Predictions of a model fitted to DFT for possibly hypothetical materials:

We ran ML-r2SCAN on amorphous SiO₂/HfO₂ with a mixed-oxide dipole layer (75% Mo, 25% V) (remark: a learned potential made the glass; this method failed a lab check; the HfO2 is largely crystalline) and found that its Vth shift is -0.240 V. We ran ML-r2SCAN on an amorphous SiO₂/HfO₂ gate stack with 10.9×10¹⁴ cations/cm² in its 50% Mo–50% Ce oxide dipole layer (remark: a learned potential made the glass; this method failed a lab check; the HfO2 is largely crystalline) and found that its Vth shift is -0.460 V. We ran ML-r2SCAN on amorphous SiO2/HfO2 with an oxide layer of 75% Po and 25% Sc (remark: a learned potential made the glass; this method failed a lab check; the HfO2 is largely crystalline) and found that its Vth shift is -0.777 V. When amorphous SiO₂/HfO₂ with a mixed-oxide dipole layer (75% Ga, 25% Ce) is calculated with ML-r2SCAN (remark: a learned potential made the glass; this method failed a lab check; the HfO2 is largely crystalline), the Vth shift is -0.109 V.